A fitted model's guesses for possibly hypothetical materials

Mo2Nb2O11 (#8), (20-1) facet, from the bulk band edges / ML-r2SCAN / electron affinity: 6.1 eV
Ga13Rh2 (#2) / ML-r2SCAN / DOS(EF): 0.26 per eV per atom
antifluorite Na2O(111)/cubic Cs2TeCl6(111) interface / ML-r2SCAN+rVV10 with HSE06 band edges / conduction band offset Ec(Na2O) − Ec(Cs2TeCl6): 2.3 eV
ScF3 (scandium trifluoride) (#65) / ML-r2SCAN / bulk modulus: 86 GPa
Rh2Si3Bi (#6) / ML-r2SCAN / stiffness matrix element C66: 80 GPa
Al3Ga32MgN36 (#99) / ML-r2SCAN / Young's modulus (Y): 263 GPa
Ba3Sr3HfCl10F8 (C2) / ML-r2SCAN / m*_DOS,h: 7 m0
Li2Si2O5 (LS2) (#14) / ML-r2SCAN / wavenumber of the highest-lying longitudinal polar phonon: 1210 cm-1
ZnAg2GeSe2S2 (#42) / ML-r2SCAN / estimated logarithmic volume derivative of the minimum direct bandgap: -2.2 eV
CaSc2Te4 (R-3m) / ML-r2SCAN / phonon free energy at 100 K: 18 meV atom⁻¹
Sr4Ba2N3Cl3 (#166) / ML-r2SCAN+rVV10 and r2SCAN / electron polaron mass: 1.0 m0
Cu2In2La2SrP4 (#156) / ML-r2SCAN / ε″ (interband, 2 eV): 14
Sn2Hf3S8 (#55), S vacancy, at the chemical potential limit most favorable to the defect / ML-r2SCAN+rVV10 with HSE06 band edges (remark: further charges may be stable) / defect formation energy ΔHD,q (q = +1, EF = EV): 1.1 eV
Sr2ScHO3 (I4mm) / ML-r2SCAN / spacing of the two lowest CBs: 0.6 eV
Pt3Ni3Mg12Sr2Ba4 (#11) / ML-r2SCAN / ε″ (interband, 3 eV): 7.0
Ni4AlSi3 (Pm) / ML-r2SCAN / ε″ (interband, 1 eV): 14